A fitted model's guesses for known or invented materials

Rb2CaMgAs2 (P-4m2) was studied in ML-r²SCAN+rVV10 shifted to the HSE06 gap, where its photon energy hν at the 10 per micron onset of direct absorption equals 2.9 eV. Within ML-r2SCAN meta-GGA, the (11-20) surface plane of Sr<sub>4</sub>PdO<sub>6</sub> (R-3c) (from the bulk band edges) is found to have an electron affinity χ of 1.7 eV. AgIrSiO<sub>6</sub> (P-31c) was studied in ML-r2SCAN meta-GGA, where its vibrational free energy F<sub>vib</sub> at T = 1000 K equals -186 meV/atom. Within ML-r²SCAN+U, ZnVO3 (Imma) is found to have a spontaneous magnetization of 0.20 T. Within ML-r2SCAN meta-GGA, MgFeNi2C (P4/mmm) is found to have a mass density of 6.3 g/cm^3. Within ML-r2SCAN meta-GGA, MgAg<sub>4</sub>In<sub>2</sub>Al (R-3m) is found to have an optical absorption per unit volume of a small spherical particle in water between 400 and 700 nm of 8.9 μm²/μm³. Within ML-r2SCAN meta-GGA, Y<sub>2</sub>Ge<sub>5</sub> (Cmmm) is found to have a volume per atom of 21 Å3/atom. ZrB<sub>2</sub> (P6/mmm) was studied in ML-r2SCAN meta-GGA, where its imaginary part of the dielectric constant at a wavelength of 633 nm equals 23.